ML estimates.

formula  symmetry  functional  E_form [eV atom⁻¹]
cubic Al1 Bi4 In3  P4̄3m  ML-r2SCANh  -0.05
monoclinic Li2 Se4 Sn1 U1  P2/m  ML-DFT (r2SCAN)  -1.22